{"compound": "Ni₂La₂Sr₂AgO₉", "space_group": "Fmm2", "method": "ML-r²SCAN", "magnitude of the spin polarization at the Fermi level [%]": 83.6}
{"compound": "Fe₉In₆Al₃ScHo₃", "space_group": "Cm", "method": "ML-r²SCAN", "remark": "4f moments left out", "magnitude of the spin polarization at the Fermi level [%]": 2.9}